Please note that all values here are machine-learned estimates of the indicated method's results, not actual calculations or measurements. Some random noise has been added.

If ML-estimated HSE06 is used for N_i–B_Ti in anatase titanium dioxide, the resulting E_bind for neutral pair from neutral constituents (isolated defects minus complex) is 1.3 eV.
The association energy for neutral pair from neutral constituents (> 0 is attractive) for the sodium-platinum pair (Na_In–Pt_i) in bixbyite indium oxide (Ia-3), according to ML-estimated HSE06, is about 4.75 eV.
ML-estimated HSE06 predicts the association energy (neutral pair from neutral constituents, positive means attraction) for the zirconium-palladium pair (Zr_i–Pd_Ti) in tetragonal strontium titanate (No. 140) to be about 7.1 eV.
ML-estimated HSE06 binding energy of the complex for neutral pair from neutral constituents (isolated defects minus complex) for the complex formed by Nb on the B site and Sb on the As site in cubic boron arsenide (#216): 0.93 eV.
In this work, the association energy (neutral defects, energy cost of separating the pair) for a Ti interstitial neighboring a F interstitial in MgO (Fm-3m, No. 225) at the ML-estimated HSE06 level is 6.2 eV.
Estimated binding energy (neutral pair from neutral constituents, isolated defects minus complex) for the selenium–bromine complex (Se$_{\mathrm{P}}$–Br$_{\mathrm{P}}$) in gallium monophosphide (ML-estimated HSE06): 0.26 eV.
The ML-estimated HSE06 data give the E_b (positive = bound) for neutral defects for the Na interstitial complexed with a Ti self-interstitial in antiferrodistortive SrTiO3 as 0.5 eV.
Method: ML-estimated HSE06; property: neutral-pair binding energy; structure: an adsorbed nitrogen atom directly beside one ruthenium atom adsorbed on the sheet in ML MoSe$_2$; value: about 2.3 eV.
The short answer is that the ML-estimated HSE06 binding energy of the complex (> 0 is attractive) for neutral pair from neutral constituents for $\mathrm{Nb_{i}}$–$\mathrm{Mn_{Sn}}$ in α-tin(II) oxide (P4/nmm) is 1.64 eV.
In the case of a complex of Cu substituting for In and interstitial Zr in CuAu-type In0.5Ga0.5As (ordered alloy phase), the binding energy (positive if they attract) (between neutral defects) from ML-estimated HSE06 is about 1.9 eV.
For the binding energy (positive if they attract) (between neutral defects) for a fluorine–palladium defect pair (F_O–Pd_i) in alpha-quartz SiO2 (No. 154), the ML-estimated HSE06 value is 1.65 eV.
With exchange and correlation described by ML-estimated HSE06, the binding energy E_b for neutral defects (positive if bound) for a N–Br defect pair (N_O–Br_O) in o-HfO2 (Pca21) is 3.9 eV.
We report the ML-estimated HSE06 binding energy (neutral defects, positive = bound) for a pair made of a H interstitial defect and a S interstitial defect in Cu2O (#224) as 2.2 eV.
With exchange and correlation described by ML-estimated HSE06, the pairing energy for neutral pair from neutral constituents (> 0 is attractive) for Mn on In's site next to Se on As's site in CuAu-I ordered InGaAs2 (P-4m2, an ordered alloy) is about 0.5 eV.
The predicted binding energy for an adsorbed hydrogen atom directly beside the cobalt-on-W substitution in ML WS$_2$ (remark: all defects neutral), using ML-estimated HSE06, is 2.5 eV.
This section concerns the chlorine-nitrogen pair (Cl$_{O}$–N$_{i}$) in anatase titania (I4$_1$/amd, #141), whose E$_b$ for neutral defects (positive = bound) in ML-estimated HSE06 is 2.1 eV.
